According to ML-r2SCAN+rVV10, amorphous In30Sb10S60 (remark: a learned potential made the glass) has a per-atom formation energy of -0.52 eV/atom.

According to ML-r2SCAN+rVV10, a-Si0.56Sn0.33Al0.11O1.94 (remark: a learned potential made the glass) has a gravimetric density of 3.61 g/cm^3.

According to ML-r2SCAN with HSE06 band edges, the IrSi/F-terminated diamond(001) interface (remark: this method failed a lab check) has a φBn of 1.72 eV.

At the ML-r2SCAN level, Na2Sb6Pd15S6 (P-6m2) shows an estimated band gap Eg of 0.00 eV.